Machine-learning estimates for possibly hypothetical materials (not calculations)

* V2CrCl2O4F3 (P42/m): ML-DFT-r2SCAN ion-clamped dielectric constant (r²SCAN) 4.36
* Sr3NiO4 (Pmn21), neutral oxygen-site vacancy (V_{O}), in the oxygen-rich limit: ML-r2SCAN+U formation energy 4.53 eV